Learned estimates of DFT results for known or invented materials:

[ML-r²SCAN+rVV10] tetragonal P6Pd2CS6 (space group P4_122, no. 91), 300 K: k_L (no isotope scattering) = 3.00 W m⁻¹ K⁻¹
[ML-r²SCAN+rVV10] monoclinic BiCsS2 (space group P2_1/c, no. 14), 300 K: k_L (no isotope scattering) = 0.48 W m⁻¹ K⁻¹
[ML-DFT (r2SCAN)] amorphous Mg0.58Al0.21Ti0.14Si0.07O1.32 (remark: a learned potential made the glass): formation energy = -2.97 eV/atom
[ML-DFT (r2SCAN)] trigonal Mg16GeP4H16Se32O4 (space group P-3, no. 147): incompressibility = 21.0 GPa
[ML-DFT-PBEsol] orthorhombic Pd2Pt (space group Pnnm, no. 58), (010)-oriented surface: work function φ = 5.23 eV
[ML-r²SCAN+rVV10] amorphous Si52Al29Y19 oxynitride with 50% N (remark: a learned potential made the glass): mass density ρ_m = 3.47 g/cm³
[ML-hybrid DFT (HSE06)] CaLu2SnO6 (space group R3), Co on Sn's site (remark: further charges may be stable): donor level (+/0) above E_v = 0.52 eV
[ML-DFT (r2SCAN)] tetragonal SnCoHf2 (space group P4/mmm, no. 123): formation energy from the elements = -0.29 eV/atom
[ML-hybrid DFT (HSE06)] tetragonal PdTlRbS2 (space group P4_2, no. 77): estimated bandgap energy = 1.72 eV
[an ML model of a learned potential] amorphous Si0.18Sb0.06Te0.33Se0.43: ρ_mass = 4.28 g/cm³
[ML-r²SCAN+rVV10 with HSE06 band edges] Ti3C2Cl2–ML SnSe2 interface (remark: this method failed a lab check): electron injection barrier = 0.19 eV
[ML-DFT (r2SCAN)] hexagonal LaHS (space group P6_3/mmc, no. 194), (10-12)-oriented surface, from the bulk band edges: VBM depth below vacuum = 5.00 eV
[ML-DFT (r2SCAN)] triclinic Mo7RuBa24O48 (space group P-1, no. 2): estimated bandgap energy = 0.49 eV
[ML-r²SCAN+rVV10 with HSE06 band edges] monolayer α-In2Se3 (tetrahedral In down) on TaSe2 (remark: this method failed a lab check): electron injection barrier = 1.29 eV
[ML-r²SCAN+rVV10] monoclinic Li3SbSe4 (space group C2/c, no. 15), (010)-oriented surface: VBM depth below vacuum = 5.79 eV
[ML-r²SCAN+U] monoclinic UAgTl2Br6 (space group P2_1/c, no. 14): formation energy from the elements = -1.21 eV/atom
[ML-r²SCAN+rVV10 with HSE06 band edges] TiO2 (112) [I4_1/amd] grown on CaHCl (001): valence-band edge of the film above that of the substrate = -1.35 eV
[an ML model of a dielectric-dependent hybrid with spin–orbit coupling] LaScO3/NaSbO3 on BiGa0.75In0.25O3(001) (remark: this method failed a lab check): valence-band edge of the first layer above that of the second layer = 0.79 eV
[ML-DFT (r2SCAN)] O-terminated diamond (111)/LaPb3 interface: γ_int = -3.81 J/m^2
[ML-DFT (r2SCAN)] LaEr2Te3Cl3O12 (space group P-1): hole effective mass m_p* = 4.1 m0
[ML-DFT (r2SCAN)] VNi6Al (space group P63/mmc), (0001) surface: surface formation energy = 2.31 J/m^2
[ML-r²SCAN+rVV10] monoclinic HgReO4 (mercury(I) perrhenate) (space group P2_1/c, no. 14) (remark: without LO-TO splitting): highest Γ-point phonon frequency = 1021 cm⁻¹
[an ML model of the study of adsorption in HSE06+D4 (starting from r²SCAN's structures)] cubic Ru2MgGe (space group Fm-3m, no. 225), (110)-oriented surface: adsorption energy ΔE_O calculated with HSE06+D4 = -0.59 eV
[ML-DFT (r2SCAN)] Zr2Zn3Si3Pb2F30 (space group P21/c): static dielectric constant = 10.4
[ML-DFT (r2SCAN)] trigonal VTiS2 (space group P-3m1, no. 164), (0001)-oriented surface: surface formation energy = 1.36 J/m^2
[ML-DD-r²SCANH with spin-orbit coupling] KSn2Se4 (space group Cm): estimated bandgap energy = 2.50 eV
[ML-r²SCAN with HSE06's shift] amorphous Hf0.63Y0.3Al0.07O1.81 (remark: a learned potential made the glass; this method failed a lab check): estimated Tauc-plot optical bandgap = 5.53 eV
[ML-DFT (r2SCAN)] AlN (000-1)/MnSb interface: γ_int = 2.72 J/m^2
[ML-DFT (r2SCAN)] orthorhombic Y2Mo3O12 (yttrium molybdate) (space group Pba2, no. 32): formation energy from the elements = -2.74 eV/atom
[ML-DFT (r2SCAN)] orthorhombic Zn2Ag3Mg3 (space group Immm, no. 71), neutral Zn vacancy (V(Zn)), Zn-rich growth conditions: formation energy E_f = 0.39 eV
[ML-hybrid DFT (HSE06)] monoclinic SnAlInF6 (space group Cm, no. 8), (11-1)-oriented surface, from the bulk band edges: VBM depth below vacuum = 6.47 eV
[ML-r²SCAN with HSE06 band edges] monoclinic ZnCu2SiSe2S2 (space group C2, no. 5), Co replacing Zn (Co(Zn)), growth conditions most conducive to defect formation (remark: further charges may be stable): formation energy for E_F in the middle of the band gap = 0.25 eV